Calculated results with some random noise added

* crystalline InGaZnO4, with Ga and Zn ordered in rows, Li_Zn substitutional defect next to one Sn atom in place of a host Ga atom: approximate HSE06 transition level below conduction band (+2/+1) 3.1 eV
* antiferrodistortive SrTiO3, Al_Ti-Mg_Ti complex: approximate HSE06 (remark: sensitive to the host's soft mode; the perfect host can distort, which the reference lacks; the host may rearrange around Al_Ti–Mg_Ti(0)) 0/-1 thermodynamic level below the CBM 2.52 eV
* wurtzite GaN, nearest-neighbor pair of Mn on the Ga site and Li at a Ga site: approximate HSE06 0/-1 transition level relative to the CBM (downward) 2.3 eV
* diamond cubic Si in Fd-3m, Au on Si's site next to Ge on Si's site: approximate HSE06 (remark: at or just beyond a band edge in HSE06) distance of the +2/+1 level below the conduction band 1.43 eV